Estimates for ideal, clean interfaces

Q: What does ML-predicted r2SCAN+rVV10 give for InSe(0001) (R3m) on a Hf₂N₂S(0001) (P3̄m1) substrate?
A: The work of separation per unit area is 0.28 J m-2.

Q: What does ML-predicted r2SCAN+rVV10 give for HfSi₂(010) (Cmcm) on a BaSe₃(100) (P4̄2₁m) substrate (remark: this method failed a lab check: work of separation)?
A: The work of separation per unit area is 2.55 J m-2.

Q: What does ML-predicted r2SCAN+rVV10 give for MgF₂(110) (P4₂/mnm) on a SnNb₂O₆(100) (C2/c) substrate?
A: The work of separation per unit area is 0.19 J m-2.

Q: What does ML-predicted r2SCAN+rVV10 give for AlInAs₂(100) (P4̄m2) [zincblende (110)] on a CaSnO₃(010) (Pnma) substrate?
A: The work of separation per unit area is 1.55 J m-2.

Q: What does ML-predicted r2SCAN+rVV10 give for P63/mmc Pt2B(0001) on P63mc PbI2(0001) [4H polytype] (remark: this method failed a lab check: work of separation)?
A: The work of separation per unit area is 0.63 J m-2.

Q: What does ML-predicted r2SCAN+rVV10 give for Cu(100) (Fm3̄m) on a CaMg₂N₂(101̄1) (P3̄m1) substrate (remark: this method failed a lab check: work of separation)?
A: The work of separation per unit area is 1.32 J m-2.

Task: estimate the ML-predicted r2SCAN+rVV10 result for Sc₅Ge₃(101̄0) (P6₃/mcm) on a Pt₂Si(112) (I4/mmm) substrate.
Answer: work of separation per unit area 3.41 J m-2

Task: estimate the ML-predicted r2SCAN+rVV10 result for TiAl(101) in contact with WO₂(100) (remark: this method has passed no lab check, and failed one on pairs that react).
Answer: interface separation energy 2.48 J m-2

Q: What does ML-predicted r2SCAN+rVV10 give for Pd(001) in contact with W₂B(101) (remark: this method has passed no lab check, and failed one on pairs that react)?
A: The interface separation energy is 5.09 J m-2.

Task: estimate the ML-predicted r2SCAN+rVV10 result for Cu(110) (Fm3̄m) on a V₂B₃(010) (Cmcm) substrate.
Answer: work of separation per unit area 3.95 J m-2

Task: estimate the ML-predicted r2SCAN+rVV10 result for TiSb₂(101) (I4/mcm) on a Ta₃AlC₂(0001) (P6₃/mmc) substrate.
Answer: work of separation per unit area 3.37 J m-2

Task: estimate the ML-predicted r2SCAN+rVV10 result for Au(111) (Fm3̄m) on a Bi₂Ru₂O₇(110) (Fd3̄m) substrate.
Answer: work of separation per unit area 1.33 J m-2

Q: What does ML-predicted r2SCAN+rVV10 give for Sn(100) in contact with ZnTiO₃(101̄4) (remark: this method failed a lab check: a work of adhesion's change between two substrates)?
A: The interface separation energy is 0.53 J m-2.

Q: What does ML-predicted r2SCAN+rVV10 give for AgMg(110) on PtSi(011) (MnP structure) (remark: this method has passed no lab check, and failed one on pairs that react)?
A: The interface separation energy is 2.24 J m-2.

Task: estimate the ML-predicted r2SCAN+rVV10 result for ScPt₃(110) (Pm3̄m) on a Sr₂PdO₃(001) (Immm) substrate (remark: this method failed a lab check: work of separation).
Answer: work of separation per unit area 1.75 J m-2

Task: estimate the ML-predicted r2SCAN+rVV10 result for HfIr₃(111) (Pm3̄m) on a TmAu(111) (Pm3̄m) substrate.
Answer: work of separation per unit area 3.47 J m-2

Task: estimate the ML-predicted r2SCAN+rVV10 result for CaHI(001) (P4/nmm) on a MgS(100) (Fm3̄m) substrate.
Answer: work of separation per unit area 0.21 J m-2

Task: estimate the ML-predicted r2SCAN+rVV10 result for Pd(100) (Fm3̄m) on a TaB(010) (Cmcm) substrate.
Answer: work of separation per unit area 5.36 J m-2

Task: estimate the ML-predicted r2SCAN+rVV10 result for BaBr₂(100) (Pnma) on a RbCaF₃(100) (Pm3̄m) substrate.
Answer: work of separation per unit area 0.44 J m-2

Task: estimate the ML-predicted r2SCAN+rVV10 result for ScAlO₃(001) (Pnma) on a GdAlO₃(001) (Pnma) substrate.
Answer: work of separation per unit area 3.93 J m-2

Q: What does ML-predicted r2SCAN+rVV10 give for Co(100) (Fm3̄m) on a MgCu₂(100) (Fd3̄m) substrate?
A: The work of separation per unit area is 3.49 J m-2.

Q: What does ML-predicted r2SCAN+rVV10 give for Mg(0001) (P6₃/mmc) on a SrCu₂O₂(100) (I4₁/amd) substrate (remark: this method failed a lab check: work of separation)?
A: The work of separation per unit area is 0.99 J m-2.

Task: estimate the ML-predicted r2SCAN+rVV10 result for F-43m ScNiBi(110) on R-3m CuInO2(01-12).
Answer: work of separation per unit area 1.89 J m-2

Task: estimate the ML-predicted r2SCAN+rVV10 result for PdSe₂(001) (Pbca) on a GaAs(100) (F4̄3m) substrate.
Answer: work of separation per unit area 0.54 J m-2

Q: What does ML-predicted r2SCAN+rVV10 give for La(001) on Ti2N(111) (anti-rutile structure) (remark: this method has passed no lab check, and failed one on pairs that react)?
A: The interface separation energy is 2.05 J m-2.

Q: What does ML-predicted r2SCAN+rVV10 give for R-3m LiPb(10-11) on Pbca ZnAs(001) (remark: this method failed a lab check: work of separation)?
A: The work of separation per unit area is 0.98 J m-2.

Q: What does ML-predicted r2SCAN+rVV10 give for P63/mcm Hf5Si3(10-10) on P-3m1 Cs2PtC2(10-10) (remark: this method failed a lab check: work of separation)?
A: The work of separation per unit area is 0.63 J m-2.

Task: estimate the ML-predicted r2SCAN+rVV10 result for NbAs(101) (I4₁md) on a Cr(100) (Im3̄m) substrate.
Answer: work of separation per unit area 3.12 J m-2

Task: estimate the ML-predicted r2SCAN+rVV10 result for IrGe(001) (Pnma) on an Ag₂O₃(110) (Fdd2) substrate (remark: this method failed a lab check: work of separation).
Answer: work of separation per unit area 3.68 J m-2

Task: estimate the ML-predicted r2SCAN+rVV10 result for K₂PdCl₆(111) (Fm3̄m) on a Xe(111) (Fm3̄m) substrate.
Answer: work of separation per unit area 0.12 J m-2

Q: What does ML-predicted r2SCAN+rVV10 give for Pt₂Si(112) (I4/mmm) on a RbDyO₂(101̄1) (R3̄m) substrate (remark: this method failed a lab check: work of separation)?
A: The work of separation per unit area is 1.16 J m-2.

Q: What does ML-predicted r2SCAN+rVV10 give for Fd-3m HfMo2(100) on Pm-3m SrTiO3(100) (remark: this method failed a lab check: work of separation)?
A: The work of separation per unit area is 3.14 J m-2.